To the reader: each result here is what a machine-learned model estimates the named functional would give, not a calculation or measurement. Some random noise has been added.

With the ML-estimated r2SCAN functional, the interfacial work of separation for the V (110)/V-terminated SrVO3 (001) junction incorporating C at a dose of 1.4e15 cm^-2 (remark: not checked against measurements) works out to 1.0 J m⁻².
For the C–Zn complex (C_i–Zn_i) in cassiterite (SnO2), ML-estimated HSE06 gives the pairing energy (positive means attraction) for neutral defects as 1.4 eV.
The ML-estimated HSE06 binding energy for neutral pair from neutral constituents (positive = bound) for the (Au_C–Re_C) defect complex in C (Fd-3m) is 2.1 eV.
Our ML-estimated r2SCAN estimate of the interface segregation energy (referenced to the dopant inside the semiconductor, negative if the best interface site attracts it) for the Cl_i defect at an interface site in the Y0.9Hf0.1O1.55/SiGe3 (001) stack (remark: an idealized interface; a learned potential made the glass) is -3.7 eV.
For the E_bind (isolated defects minus complex) for neutral defects for the oxygen self-interstitial next to a nitrogen interstitial in rutile TiO2 (P42/mnm), the ML-estimated HSE06 value is 1.7 eV.
The ML-estimated r2SCAN work of adhesion (energy per area to part the interface into relaxed surfaces, leaving the impurity where the energy is lower) for Pt (111) on β-gallia-structured Ga2O3 (100) with B at a dose of 7.6e14 cm^-2 where the two meet (remark: not checked against measurements) is 0.9 J m⁻².
With exchange and correlation described by ML-estimated HSE06, the binding energy E_b (> 0 is attractive) for neutral pair from neutral constituents for Mo_{Al}–B_{i} in aluminum nitride is 1.26 eV.
